Predictions of a model fitted to DFT (not calculations):

Calculations on the (100) facet of zircon-type terbium chromate(V) with ML-RPBE yield a DFT-RPBE CO adsorption energy of -0.04 eV.